Surrogate-model predictions

α-GaN, complex of Ga-site Mn and Ga-site Zn (MnGa–ZnGa) by estimated HSE06 (remark: shallow levels aren't counted) → trap level E_t − E_v (-/0) 1.33 eV
wurtzite AlN, complex of Al-site Zr and interstitial vanadium by estimated HSE06 (remark: shallow levels aren't counted) → trap level E_t − E_v (+/2+) 3.3 eV
wurtzite BeO (space group P63mc), B on Be's site next to Ca on Be's site by ML-estimated HSE06 (remark: shallow levels aren't counted) → trap level E_t − E_v (-/+) 7.21 eV
romarchite (SnO), complex of O-site N and Sn-site Si (NO–SiSn) by ML-HSE06 (remark: shallow levels aren't counted) → trap level E_t − E_v (-/0) 0.28 eV
CaF2 (space group Fm-3m), Cl on F's site next to interstitial vanadium (V, which isn't a vacancy) by surrogate HSE06 (remark: shallow levels aren't counted) → trap level E_t − E_v (-/0) 8.55 eV
monoclinic Ga₂O₃, complex of Ga-site Sb and Ga-site Si (SbGa–SiGa) by ML-estimated HSE06 (remark: shallow levels aren't counted) → trap level E_t − E_v (+/3+) 3.05 eV
c-In₂O₃, complex of O-site P and O-site S (PO–SO) by surrogate HSE06 (remark: shallow levels aren't counted) → trap level E_t − E_v (+/3+) 1.59 eV
wurtzite ZnO (space group P63mc), Ag on Zn's site next to Lu on Zn's site by ML-HSE06 (remark: shallow levels aren't counted) → trap level E_t − E_v (0/+) 0.73 eV
zinc-blende InP (space group F4̄3m), complex of P-site Ga and interstitial H (Ga_{P}–Hᵢ) by surrogate HSE06 (remark: shallow levels aren't counted) → trap level E_t − E_v (0/+) 0.55 eV
diamond cubic Si (space group Fd-3m), interstitial Cu next to interstitial Mn by surrogate HSE06 (remark: shallow levels aren't counted) → trap level E_t − E_v (0/+) 0.7 eV
4H-SiC (space group P6₃mc), complex of C-site O and interstitial Fe (O_{C}–Feᵢ) by estimated HSE06 (remark: shallow levels aren't counted) → trap level E_t − E_v (0/+) 2.16 eV
cubic diamond (C), complex of Li at a substitutional site and S at a substitutional site (LiC–SC) by ML-HSE06 (remark: shallow levels aren't counted) → trap level E_t − E_v (-/0) 2.4 eV
zircon-type ZrSiO₄, complex of Si-site Al and Si-site Mn (AlSi–MnSi) by ML-predicted HSE06 (remark: shallow levels aren't counted) → trap level E_t − E_v (-/0) 2.13 eV
α-Al2O3 (space group R-3c), Cd on Al's site next to interstitial Co by ML-estimated HSE06 (remark: shallow levels aren't counted) → trap level E_t − E_v (+/2+) 1.32 eV
hexagonal La₂O₃ (space group P3̄m1), complex of O-site S and La-site W (SO–WLa) by ML-predicted HSE06 (remark: shallow levels aren't counted) → trap level E_t − E_v (3+/5+) 1.56 eV
alpha-quartz GeO2 (space group P3121), La on Ge's site next to a vacancy of Ge by surrogate HSE06 (remark: shallow levels aren't counted) → trap level E_t − E_v (5-/3-) 5.45 eV